# Surrogate-model predictions for possibly hypothetical materials (not calculations)

formula & symmetry & system & functional & remark & result \\
\hline
Tl$_{2}$CeNpSe$_{4}$ & P2/m, no. 10 & - & ML-r2SCAN+rVV10 & - & bulk modulus 41 GPa \\
Zn (10$\bar{1}$0)–1L-antimonene interface & - & - & ML-r2SCAN+rVV10 with HSE06 band edges & this method failed a lab check & electron barrier 0.8 eV \\
Zr$_{8}$Fe$_{4}$U & #139 & (1 0 0) surface plane & ML-DFT (r2SCAN) & - & surface energy 1.8 J/m2 \\
Zn$_{2}$FeTi$_{2}$AsP$_{6}$O$_{24}$ & R3, no. 146 & 300 K & ML-r2SCAN+U & - & isotopically pure lattice thermal conductivity 1.4 W/(m K) \\